Estimates, from a fitted model

Typical value at room temperature, ML-estimated bulk modulus of O2N3: 10.2 gigapascals

Al0.1Ga0.9S2H shows an ML-estimated modulus of compression of around 30 gigapascals.